ML estimates for possibly hypothetical materials (not first-principles results).

Task: estimate the ML-r2SCAN+rVV10 with HSE06 band edges result for Sn (100) on a C (111) (diamond type) substrate.
Answer: n-type SBH 3.90 eV